Surrogate-model predictions

{"formula": "RbAu(110)/BP(110)", "xc": "ML-estimated r²SCAN+rVV10", "work of separation [J/m²]": 0.9}
{"formula": "R-3m RbLaO2(0001) on P63/mmc MoTe2(0001)", "xc": "ML-estimated r²SCAN+rVV10", "work of separation [J/m²]": 0.3}
{"formula": "BaNb7O9(001)/VH2(111)", "xc": "ML-estimated r²SCAN+rVV10", "work of separation [J/m²]": 1}
{"formula": "Mg(10-10)/Ru5Si3(010)", "xc": "ML-estimated r²SCAN+rVV10", "work of separation [J/m²]": 2.8}
{"formula": "TaRu(110)/Sr(10-10)", "xc": "ML-estimated r²SCAN+rVV10", "work of separation [J/m²]": 2.1}
{"formula": "AgMg(110) in contact with ZrO2(−111) (baddeleyite structure)", "xc": "ML-estimated r²SCAN+rVV10", "remark": "this method failed a lab check: a work of adhesion's change between two substrates", "work of separation [J/m²]": 0.8}
{"formula": "fcc Co(111)/tetragonal MoO2(101)", "xc": "ML-estimated r²SCAN+rVV10", "work of separation [J/m²]": 2.2}
{"formula": "Y3TaO7(110)/Cu2CdGeS4(010)", "xc": "ML-estimated r²SCAN+rVV10", "work of separation [J/m²]": 1}
{"formula": "C2/m TaAs2(20-1) on P21/c HfO2(10-1)", "xc": "ML-estimated r²SCAN+rVV10", "remark": "this method failed a lab check: work of separation", "work of separation [J/m²]": 1.3}
{"formula": "Na(110) in contact with GaPO4(01−12) (berlinite structure)", "xc": "ML-estimated r²SCAN+rVV10", "remark": "this method failed a lab check: a work of adhesion's change between two substrates", "work of separation [J/m²]": 1.6}
{"formula": "Pb(111) on MoO2(−101) (tugarinovite structure)", "xc": "ML-estimated r²SCAN+rVV10", "remark": "this method has passed no lab check, and failed one on pairs that react", "work of separation [J/m²]": 0.6}
{"formula": "HoTe(100)/Ca2PI(0001)", "xc": "ML-estimated r²SCAN+rVV10", "remark": "this method failed a lab check: work of separation", "work of separation [J/m²]": 0.3}
{"formula": "I4/mmm HfH2(112) on P3121 GaPO4(0001)", "xc": "ML-estimated r²SCAN+rVV10", "remark": "this method failed a lab check: work of separation", "work of separation [J/m²]": 2.9}
{"formula": "CdF2(111)/Ca2Ge(001)", "xc": "ML-estimated r²SCAN+rVV10", "work of separation [J/m²]": 1.7}
{"formula": "Ti(10-10)/CaAl4O7(100)", "xc": "ML-estimated r²SCAN+rVV10", "remark": "this method failed a lab check: work of separation", "work of separation [J/m²]": 1.9}
{"formula": "Mg(0001) in contact with B-terminated ReB2(0001) (rhenium diboride structure)", "xc": "ML-estimated r²SCAN+rVV10", "remark": "this method has passed no lab check, and failed one on pairs that react", "work of separation [J/m²]": 2}
{"formula": "Ta2C(10-10)/tetragonal ZrO2(001)", "xc": "ML-estimated r²SCAN+rVV10", "remark": "this method failed a lab check: work of separation", "work of separation [J/m²]": 2.5}
{"formula": "PtCoO2(01-12)/AlNbO4(001)", "xc": "ML-estimated r²SCAN+rVV10", "remark": "this method failed a lab check: work of separation", "work of separation [J/m²]": 1.2}
{"formula": "NiB(010)/CdGeAs2(100)", "xc": "ML-estimated r²SCAN+rVV10", "remark": "this method failed a lab check: work of separation", "work of separation [J/m²]": 1.4}
{"formula": "TbHg(100)/Ca2ZnN2(001)", "xc": "ML-estimated r²SCAN+rVV10", "remark": "this method failed a lab check: work of separation", "work of separation [J/m²]": 2.4}
{"formula": "Fe(100)/BaSnO3(100)", "xc": "ML-estimated r²SCAN+rVV10", "remark": "this method failed a lab check: work of separation", "work of separation [J/m²]": 2.9}
{"formula": "Dy(0001)/Hf(10-11)", "xc": "ML-estimated r²SCAN+rVV10", "work of separation [J/m²]": 2.9}
{"formula": "P4/nmm Ta2Se(001) on R3m InSe(0001)", "xc": "ML-estimated r²SCAN+rVV10", "remark": "this method failed a lab check: work of separation", "work of separation [J/m²]": 0.4}
{"formula": "Co(0001) in contact with Si3N4(10−10) (α-silicon nitride structure)", "xc": "ML-estimated r²SCAN+rVV10", "remark": "this method failed its lab check", "work of separation [J/m²]": 2.5}
{"formula": "P63mc CdBr2(0001) on P4/nmm BaHI(001)", "xc": "ML-estimated r²SCAN+rVV10", "work of separation [J/m²]": 0.2}
{"formula": "Zr3O(10-11)/HoHg(100)", "xc": "ML-estimated r²SCAN+rVV10", "work of separation [J/m²]": 2.9}
{"formula": "Cu3Au(100)/YIr2(111)", "xc": "ML-estimated r²SCAN+rVV10", "work of separation [J/m²]": 3.3}
{"formula": "PrB6(111)/Tl(0001)", "xc": "ML-estimated r²SCAN+rVV10", "work of separation [J/m²]": 0.9}
{"formula": "Na2PtO2(011)/K3Bi(0001)", "xc": "ML-estimated r²SCAN+rVV10", "work of separation [J/m²]": 0.7}
{"formula": "Co2Si(101)/NdGa2(0001)", "xc": "ML-estimated r²SCAN+rVV10", "work of separation [J/m²]": 3.7}
{"formula": "Al(110)/SrHg(110)", "xc": "ML-estimated r²SCAN+rVV10", "work of separation [J/m²]": 1.7}
{"formula": "YNi2(111)/LuRh2(111)", "xc": "ML-estimated r²SCAN+rVV10", "work of separation [J/m²]": 4.8}